Estimates for ideal, clean interfaces

Formula	Theory	Remark	Ideal work of separation (W_sep) [J/m²]
TaB(001) on top of LaCd(110)	surrogate r2SCAN+rVV10	-	2.72
Hf2S(0001) on top of PdHg(111)	surrogate r2SCAN+rVV10	-	3.73
RbErS2(10-11) on top of RaF2(111)	surrogate r2SCAN+rVV10	-	0.74
TiB(001) on top of CdTe(110)	surrogate r2SCAN+rVV10	this method failed a lab check: work of separation	1.66
ScRh3(111) on top of Sm(0001)	surrogate r2SCAN+rVV10	-	3.64
Fm-3m TaC(100) on I4/mcm CoSn2(100)	surrogate r2SCAN+rVV10	-	1.32
A15 W(111) on top of hexagonal YSi2(11-20)	surrogate r2SCAN+rVV10	-	4.29
Fm-3m ZrB12(100) on I4/mcm Hf2Si(101)	surrogate r2SCAN+rVV10	-	4.28